Surrogate-model predictions

With surrogate r2SCAN, we obtain for interstitial bromine (Brᵢ) diffusion in hexagonal La₂O₃ (charge state +1) a migration barrier of 1.05 eV.
Calculations on interstitial lithium neighboring an oxygen vacancy in monoclinic HfO₂ (P2₁/c) with ML-HSE06 yield a pair binding energy for V_O⁻ + Liᵢ⁺ ⇌ (V_O–Liᵢ)⁰ (positive = bound) of 1.24 eV.
Calculations on hafnium at the gallium position neighboring fluorine at the nitrogen position in Ga1 N1 with surrogate HSE06 (remark: shallow levels aren't counted) yield a charge-state transition level (3+/+) referenced to the VBM of 1.89 eV.
Calculations on a silicon interstitial neighboring substitutional ruthenium in Si with ML-predicted HSE06 (remark: shallow levels aren't counted) yield a charge-state transition level (2+/+) referenced to the VBM of 0.05 eV.
With ML-predicted HSE06, we obtain for vanadium at the silicon position neighboring bismuth at the silicon position in 4H-SiC (P6₃mc) a pair binding energy for Bi_Si⁺ + vanadium_Si⁻ ⇌ (Bi_Si–vanadium_Si)⁰ (positive = bound) of 0.66 eV.
With ML-estimated r2SCAN, we obtain for interstitial iron (Feᵢ) diffusion in rutile GeO₂ (charge state +2) a migration barrier of 1.07 eV.
Calculations on Fe migration by the vacancy mechanism in Ta (Im-3m) (bcc, on Ta's site, paired with a vacancy of Ta) with surrogate r2SCAN yield a migration barrier of 1.22 eV.
With ML-HSE06, we obtain for interstitial hydrogen neighboring manganese at the aluminum position in α-Al₂O₃ (remark: shallow levels aren't counted) a charge-state transition level (2-/3-) referenced to the VBM of 7.99 eV.
With ML-estimated HSE06, we obtain for interstitial tantalum (Taᵢ) diffusion in Ge (charge state 0) a migration barrier of 1.82 eV.
With ML-HSE06, we obtain for interstitial fluorine neighboring silicon at the oxygen position in cubic In₂O₃ a pair binding energy for Si_O⁰ + Fᵢ⁻ ⇌ (Si_O–Fᵢ)⁻ (positive = bound) of 0.8 eV.
With ML-HSE06, we obtain for interstitial fluorine neighboring magnesium at the tin position in rutile SnO₂ a pair binding energy for EF at the CBM (positive = bound) of -0.53 eV.
With ML-HSE06, we obtain for interstitial aluminum (Alᵢ) diffusion in rutile TiO₂ (charge state +1) a migration barrier of 1.1 eV.
With ML-predicted r2SCAN, we obtain for interstitial molybdenum (Moᵢ) diffusion in β-Ga₂O₃ (charge state +6) a migration barrier of 1.88 eV.
Calculations on a cadmium-vacancy complex in diamond (C) with surrogate HSE06 yield a pair binding energy for Cd_C²⁻ + V_C⁻ ⇌ (Cd_C–V_C)³⁻ (positive = bound) of 6.81 eV.
With ML-estimated HSE06, we obtain for Fe on B's site next to interstitial Fe in h-BN (P63/mmc) (remark: shallow levels aren't counted) a charge-state transition level (0/-) referenced to the VBM of 4.57 eV.
With estimated HSE06, we obtain for phosphorus at the oxygen position neighboring boron at the silicon position in α-quartz SiO₂ (P3₂21) a pair binding energy for neutral pair from neutral constituents (positive = bound) of 3.76 eV.
Calculations on interstitial vanadium diffusion in zinc blende BAs (charge state 0) with estimated r2SCAN yield a migration barrier of 2.64 eV.
Calculations on interstitial manganese neighboring zinc at the gallium position in As1 Ga1 with ML-estimated HSE06 yield a pair binding energy for Zn_Ga⁻ + Mnᵢ⁰ ⇌ (Zn_Ga–Mnᵢ)⁻ (positive = bound) of 0.17 eV.
With ML-predicted HSE06, we obtain for interstitial carbon neighboring boron at the tin position in romarchite (SnO) a pair binding energy for EF at midgap (positive = bound) of 2.27 eV.
With estimated HSE06, we obtain for iodine at the oxygen position neighboring chlorine at the oxygen position in cubic Y₂O₃ (Ia-3) (remark: shallow levels aren't counted) a charge-state transition level (3+/2+) referenced to the VBM of 0.46 eV.
With ML-predicted r2SCAN, we obtain for silicon-vacancy-assisted migration of silicon-site manganese in fluorite-type NiSi₂ a migration barrier of 1.78 eV.
Calculations on magnesium at the copper position neighboring germanium at the copper position in Cu2 O1 (Pn-3m) with estimated HSE06 yield a pair binding energy for Ge_Cu⁰ + Mg_Cu⁺ ⇌ (Ge_Cu–Mg_Cu)⁺ (positive = bound) of 0.3 eV.
Calculations on Hf migration by the interstitial mechanism in GaSb (F-43m) (zinc-blende, charge +1) with ML-predicted r2SCAN yield a migration barrier of 1.58 eV.
Calculations on Mo migration by the interstitial mechanism in WSe2 (P63/mmc) (bulk 2H, charge 0) with surrogate HSE06 yield a migration barrier of 1.46 eV.
With ML-predicted r2SCAN, we obtain for interstitial phosphorus (Pᵢ) diffusion in wurtzite BeO (charge state +5) a migration barrier of 3.65 eV.
Calculations on a silicon interstitial neighboring interstitial chromium in N2 O1 Si2 (Cmc2₁) with ML-estimated HSE06 yield a pair binding energy for Crᵢ⁺ + Siᵢ²⁺ ⇌ (Crᵢ–Siᵢ)³⁺ (positive = bound) of -1.13 eV.
Calculations on a zinc vacancy neighboring manganese at the gallium position in Ga1 In1 O4 Zn1 (P2/m) (an ordered alloy) with ML-estimated HSE06 yield a pair binding energy for Mn_Ga⁰ + V_Zn⁰ ⇌ (Mn_Ga–V_Zn)⁰ (positive = bound) of 0.88 eV.
Calculations on O on N's site next to Re on Si's site in β-Si3N4 (P63/m) with surrogate HSE06 yield a pair binding energy for EF at the CBM (positive = bound) of 0 eV.
With ML-predicted r2SCAN, we obtain for zirconium-vacancy-assisted migration of zirconium-site tin in rock salt ZrN a migration barrier of 3.54 eV.
With surrogate HSE06, we obtain for nitrogen-vacancy-assisted migration of nitrogen-site iodine in Al1 N1 (charge state +3) a migration barrier of 4.55 eV.
Calculations on interstitial potassium neighboring aluminum at the silicon position in O4 Si1 Zr1 (I4₁/amd) with ML-predicted HSE06 yield a pair binding energy for Al_Si⁰ + Kᵢ⁺ ⇌ (Al_Si–Kᵢ)⁺ (positive = bound) of 0.35 eV.
With estimated HSE06, we obtain for gallium at the fluorine position neighboring gallium at the fluorine position in Ca1 F2 (Fm-3m) a pair binding energy for Ga_F⁴⁺ + Ga_F⁴⁺ ⇌ (Ga_F–Ga_F)⁸⁺ (positive = bound) of -1.63 eV.